Estimated by a model fitted to DFT

formula  functional  remark  work of separation [J/m2]
fcc Cu(110) on a hexagonal WN(10-12) substrate  estimated r2SCAN+rVV10  -  3.86
cubic Rb2PtCl6(110) on a hexagonal CaIn2P2(0001) substrate  estimated r2SCAN+rVV10  -  0.6
I4/mmm TiAl3(112) on Im-3m Li(100)  estimated r2SCAN+rVV10  -  1.52
orthorhombic TiGe2(111) on an orthorhombic Ti3B4(001) substrate  estimated r2SCAN+rVV10  -  3.06
fcc Au(100) on an orthorhombic Mg2SiO4(101) substrate  estimated r2SCAN+rVV10  this method failed a lab check: work of separation  1.04
cubic CsF(100) on an orthorhombic Ba3P4(100) substrate  estimated r2SCAN+rVV10  -  0.43
tetragonal Y2BiO2(103) on an orthorhombic ZrSi(111) substrate  estimated r2SCAN+rVV10  -  1.43
Pm-3m YAg(111) on Fm-3m Mg2Ge(110)  estimated r2SCAN+rVV10  this method failed a lab check: work of separation  1.89
tetragonal Ta5Si3(110) on a trigonal CaSb2O6(10-11) substrate  estimated r2SCAN+rVV10  this method failed a lab check: work of separation  3.53
cubic K2SiF6(111) on a hexagonal MoS2(0001) substrate  estimated r2SCAN+rVV10  -  0.22
tetragonal Ba2SnO4(001) on an orthorhombic SiSe2(010) substrate  estimated r2SCAN+rVV10  -  0.25
orthorhombic Ag3Sn(001) on a trigonal IrGe4(10-11) substrate  estimated r2SCAN+rVV10  -  1.39
chalcopyrite CaGeN2(101) on a trigonal Hf2N2S(0001) substrate  estimated r2SCAN+rVV10  -  1.49
L12 NbRh3(110) on a cubic MgSe2(110) substrate  estimated r2SCAN+rVV10  this method failed a lab check: work of separation  3.22
orthorhombic Zr3AlN(021) on a β′-TaRu(110) substrate  estimated r2SCAN+rVV10  -  4.43
fcc Cu(110) on a body-centered tetragonal In(101) substrate  estimated r2SCAN+rVV10  -  2.24